Estimates for ideal, clean interfaces

At the ML-r2SCAN+rVV10 level, CuAu(101) [P4/mmm] on platinum(100) [Fm-3m] shows a W_sep of 3.5 J/m^2.
At the ML-r2SCAN+rVV10 level, Pnma GdGaO3(110) on R-3m B6O(0001) shows a W_sep of 3.03 J/m^2.
At the ML-r2SCAN+rVV10 level, AlInAs2(001) [P-4m2] [zincblende (100)] on lithium bromide (100) [Fm-3m] shows a W_sep of 0.25 J/m^2.
According to ML-r2SCAN+rVV10, KPrS2(10-14) [R-3m] on sodium bromide (110) [Fm-3m] has a W_sep of 0.43 J/m^2.
At the ML-r2SCAN+rVV10 level, Hf3Si2(111) [P4/mbm] on NbRu(111) [P4/mmm] shows a W_sep of 4.46 J/m^2.
According to ML-r2SCAN+rVV10, cobalt(100) [Fm-3m] on Gd3NbO7(010) [Cmcm] (remark: this method failed a lab check: work of separation) has a W_sep of 1.08 J/m^2.
According to ML-r2SCAN+rVV10, Nb3B4(001) [Immm] on BaNbO3(110) [Pm-3m] has a W_sep of 2.46 J/m^2.
At the ML-r2SCAN+rVV10 level, Ir3Ge7(110) [Im-3m] on cesium(110) [Im-3m] shows a W_sep of 1.24 J/m^2.
At the ML-r2SCAN+rVV10 level, SrHg(110) [Pm-3m] on chromium monoboride (010) [Cmcm] shows a W_sep of 2.05 J/m^2.
According to ML-r2SCAN+rVV10, silver subfluoride (01-11) [P-3m1] on dimolybdenum carbide (111) [Pbcn] has a W_sep of 2.8 J/m^2.
At the ML-r2SCAN+rVV10 level, Ta4AlC3(0001) [P63/mmc] on indium phosphide (111)B [F-43m] (remark: this method failed a lab check: work of separation) shows a W_sep of 3.48 J/m^2.
At the ML-r2SCAN+rVV10 level, Be(0001) on Ga2O3(010) (β-gallia structure) (remark: this method failed a lab check: a work of adhesion's change between two substrates) shows a W_sep of 2.29 J/m^2.